- Fr2BrCl (R-3m), O atom occupying a Cl lattice site: ML-r²SCAN+rVV10 with HSE06 band edges (remark: further charges may be stable) trap level Et − Ev (+1/0) 1.48 eV